Surrogate-model predictions

2H-WSe2 (space group P63/mmc), S on Se's site next to interstitial F / ML-HSE06 hybrid DFT / E_bind (S_Se[0] + F_i[-1] -> (S_Se–F_i)[-1], positive means attraction): 0.11 eV
4H-SiC (space group P63mc), Ga on Si's site next to interstitial K / estimated HSE06 hybrid DFT / E_bind (Ga_Si[-1] + K_i[+1] -> (Ga_Si–K_i)[0], positive means attraction): 0.68 eV
cubic CeO2, Zn_Ce-Ni_i / estimated HSE06 hybrid DFT / E_bind (Fermi level in the middle of the gap, positive means attraction): 1.73 eV
tetragonal SrTiO3 (space group I4/mcm, no. 140), Na_Ti-Si_Ti / ML-estimated HSE06 hybrid DFT / E_bind (Fermi level at the conduction band minimum, positive means attraction): 0.13 eV
HfSiO4 (space group I41/amd), Ge on Hf's site next to N on O's site / surrogate HSE06 hybrid DFT (remark: shallow levels aren't counted) / trap level Et − Ev (0/-1): 2.51 eV
α-quartz SiO2 (space group P3221, no. 154), Zn_Si-F_i / ML-predicted HSE06 hybrid DFT (remark: shallow levels aren't counted) / trap level Et − Ev (+1/0): 0.68 eV
zinc-blende CdTe, Cu_i-N_i / surrogate HSE06 hybrid DFT (remark: shallow levels aren't counted) / trap level Et − Ev (+1/0): 0.25 eV
Si2N2O (space group Cmc21), Nb on Si's site next to Zn on Si's site / ML-estimated HSE06 hybrid DFT (remark: shallow levels aren't counted) / trap level Et − Ev (-2/-3): 5.72 eV
CaF2 (space group Fm-3m), Cl on F's site next to Cl on F's site / ML-predicted HSE06 hybrid DFT (remark: shallow levels aren't counted) / trap level Et − Ev (+3/+2): 0.63 eV
beta-Ga2O3 (space group C2/m), Ba on Ga's site next to Cu on Ga's site / estimated HSE06 hybrid DFT (remark: shallow levels aren't counted) / trap level Et − Ev (+1/0): 1.08 eV
monoclinic HfO2 (space group P21/c), Mo on Hf's site next to Ta on Hf's site / estimated HSE06 hybrid DFT / E_bind (Mo_Hf[+2] + Ta_Hf[+1] -> (Mo_Hf–Ta_Hf)[+3], positive means attraction): -0.33 eV
diamond cubic Si (space group Fd-3m), interstitial H next to interstitial Li / surrogate HSE06 hybrid DFT / E_bind (Fermi level at the conduction band minimum, positive means attraction): 1.09 eV